Within ML-hybrid DFT (HSE06), Ba12Sr8Te10Se5S5 in P2/m is found to have a predicted band gap of 2.36 eV. HfAs2O5 in P21 was studied in ML-hybrid DFT (HSE06), where its predicted band gap equals 4.52 eV. Within ML-hybrid DFT (HSE06), SrScZn8Si3B3 in Cmmm is found to have a predicted band gap of 0.00 eV. CuAlGe2P4 in I-4 was studied in ML-DD-RSH-CAM with spin-orbit coupling, where its predicted band gap equals 1.44 eV. Cs3NaTlAl3S8 in Cc was studied in ML-GW (G0W0 from r2SCAN), where its predicted band gap equals 3.64 eV. Within an ML model of an optimally tuned hybrid, Sr4Al2Si2O11 in C2 is found to have a predicted band gap of 7.57 eV. AgTiPtF6 in P42nm was studied in ML-hybrid DFT (HSE06), where its predicted band gap equals 2.34 eV. Zn3Sb2 in P42/nmc was studied in ML-hybrid DFT (HSE06), where its predicted band gap equals 0.19 eV.